Source of all values: a machine-learned model estimating the named method's output, not calculations or measurements. Some random noise has been added.

Result for an interstitial Ni atom at the interface of Ru (hcp) on Si(111) (remark: an idealized interface), estimated DFT (r2SCAN) level, segregation energy: -1.41 eV.
For a system consisting of Bi occupying one Si site at the interface between LaPd₃ and Si(100) (remark: an idealized interface), the estimated DFT (r2SCAN) interfacial segregation energy (energy at the preferred interface site, taking the semiconductor interior as zero) is about -0.90 eV.
Modelling the ZrH/Si(110) heterointerface hosting a single Cu interstitial (remark: an idealized interface) with estimated DFT (r2SCAN), one finds that the best-site segregation energy is -1.6 eV.
Q: What is the estimated DFT (r2SCAN) dopant segregation energy (positive if the dopant prefers the semiconductor interior to every interface site) for one Pt atom in an interstitial position at the interface of Ge(110) with an overlayer of Hf₃Ge₂ (remark: an idealized interface)? A: -1.7 eV.
Within estimated DFT (r2SCAN), the dopant segregation energy (positive if the dopant prefers the semiconductor interior to every interface site) for As on the Si sublattice at the interface of W (bcc) on Si(100) (remark: an idealized interface) comes to -0.3 eV.
Estimated DFT (r2SCAN) puts the dopant segregation energy for the Sb-on-Si substitution at the interface that Si(110) forms with ZrVSi (remark: an idealized interface) at -0.7 eV.
